Properties predicted by machine learning for possibly hypothetical materials (not simulated directly):

We ran ML-r²SCAN+rVV10 with HSE06 band edges on F-43m SiC(111)B on Pnma MoO3(100) and found that its valence band step from the substrate to the film is 1.83 eV.
We ran ML-DFT-r2SCAN on SnAg2Zn3 in Amm2 and found that its plasma frequency is 6.47 eV.
When SmRh4B in P6/mmm is calculated with ML-DFT-r2SCAN, the incompressibility is 196 GPa.
We ran ML-DFT-r2SCAN on Zn2In in Pnma and found that its plasma frequency is 8.19 eV.